Learned estimates of DFT results for known or invented materials (not first-principles results)

With ML-HSE06+SOC, we obtain for the junction between InGaP (In content 68.75%) and InP grown on GaAs<sub>0.8125</sub>P<sub>0.1875</sub>(110) (remark: this method failed a lab check) an electron barrier from the first layer into the second layer of -0.2 eV.

Calculations on In0.1875Ga0.8125N/In0.0625Al0.9375N on Al0.1875Ga0.8125N(0001) with ML-HSE06+SOC (remark: this method failed a lab check) yield an electron barrier from the first layer into the second layer of 1.5 eV.

With ML-HSE06+SOC, we obtain for the junction between InAlAs (In content 18.75%) and GaAsSb (Sb content 43.75%) grown on GaAs<sub>0.75</sub>P<sub>0.25</sub>(001) (remark: this method failed a lab check) an electron barrier from the first layer into the second layer of 0.1 eV.

Calculations on the junction between InGaSb (In content 50%) and InAsSb (Sb content 12.5%) grown on InSb(001) with ML-HSE06+SOC (remark: this method failed a lab check) yield an electron barrier from the first layer into the second layer of -0.6 eV.

With ML-HSE06+SOC, we obtain for the junction between GeSn (Sn content 12.5%) and AlAsP (P content 37.5%) grown on GaAs(110) (remark: this method failed a lab check) an electron barrier from the first layer into the second layer of 0.1 eV.

Calculations on the junction between InAs and GaAsSb (Sb content 18.75%) grown on InP(001) with ML-HSE06+SOC (remark: this method failed a lab check) yield an electron barrier from the first layer into the second layer of 0.4 eV.

With ML-HSE06+SOC, we obtain for the junction between ZnCdSe (Zn content 68.75%) and GaAs grown on InP(001) (remark: this method failed a lab check) an electron barrier from the first layer into the second layer of -0.1 eV.

With ML-HSE06+SOC, we obtain for the junction between GaAsP (P content 6.25%) and Ge grown on GaAs(001) (remark: this method failed a lab check) an electron barrier from the first layer into the second layer of 0.0 eV.

Calculations on the junction between Al<sub>0.8125</sub>Ga<sub>0.1875</sub>As<sub>0.25</sub>Sb<sub>0.75</sub> and In<sub>0.375</sub>Al<sub>0.375</sub>Ga<sub>0.25</sub>As grown on InP(110) with ML-HSE06+SOC (remark: this method failed a lab check) yield an electron barrier from the first layer into the second layer of -0.5 eV.

With ML-HSE06+SOC, we obtain for the junction between In<sub>0.5625</sub>Al<sub>0.1875</sub>Ga<sub>0.25</sub>As and In<sub>0.125</sub>Al<sub>0.875</sub>As<sub>0.8125</sub>Sb<sub>0.1875</sub> grown on InP(110) (remark: this method failed a lab check) an electron barrier from the first layer into the second layer of 0.7 eV.

Calculations on the junction between InAlAs (In content 81.25%) and GaAs grown on Hg<sub>0.5</sub>Cd<sub>0.5</sub>Te(001) with ML-HSE06+SOC (remark: this method failed a lab check) yield an electron barrier from the first layer into the second layer of -0.2 eV.

Calculations on the junction between CdS and In<sub>0.0625</sub>Al<sub>0.5</sub>Ga<sub>0.4375</sub>As<sub>0.375</sub>Sb<sub>0.625</sub> grown on In<sub>0.3125</sub>Ga<sub>0.6875</sub>Sb(001) with ML-HSE06+SOC (remark: this method failed a lab check) yield an electron barrier from the first layer into the second layer of 0.7 eV.